Estimates, from a fitted model

Columns: ML-estimated band gap [eV]; ML-estimated modulus of rigidity [GPa]; ML-estimated formation enthalpy [eV/atom]; ML-estimated heat conductivity [W m⁻¹ K⁻¹]; ML-estimated Debye temperature θ_D [K]
K0.4Rb1.6TeCl6: 2.54 7.2 -1.41 0.54 159
BiAg3O4: 1.01 16.1 -0.49 1.34 182
PbTe0.45Se0.35O0.004S0.196: 0.34 24.6 -0.43 0.95 169
Ti3Ho2Li2O10: 3.58 75 -3.35 1.95 535
Zn0.25Mg0.75P2Si: 2.18 38.5 -0.52 10.2 447
InEuO3: 3.16 66 -2.72 6.7 405
Ga4Si4GeSe12: 2.09 17.0 -0.61 1.58 208
Ti0.74Cu0.26O2: 1.89 77 -2.69 4.34 605
Al0.85Ge0.15N: 5.23 122 -1.44 13.3 860
Rb2ZnSn0.8Ge0.2Se4: 2.14 11.4 -0.98 0.71 167
ReSrH9: 3.73 17.9 -0.22 2.23 317
Ni0.37Cu2.63V2O8: 1.92 36.1 -1.71 2.26 394
Li3NdScB2N5: 3.22 54 -1.29 2.95 520
GdFe0.4Al0.6O3: 2.86 98 -3.31 3.94 525
Bi4Ge1.56Si1.44O12: 3.84 43.9 -1.89 1.89 339
KNb1.2Ta1.8Te2O12: 3.65 40.5 -2.33 1.56 325
Al4ZnSb4Se: 1.64 29.6 -0.39 8.2 279
P2.95V0.05Pb5ClO12: 4.06 24.0 -2.00 1.00 257
Cs6Fe2Sn3I9Cl9: 1.59 7.4 -1.36 0.321 129
Tl2SnAs2Se5.88O0.12: 1.15 11.4 -0.31 0.478 147
GaP0.37Sb0.63: 1.14 40.9 -0.32 9.1 319
Cu0.6Ni0.4F2: 3.99 35.4 -2.04 3.82 388
Zn6O5Cl2: 3.65 28.0 -1.71 5.0 317
SnZnNa2Se4: 2.05 11.5 -0.88 0.87 189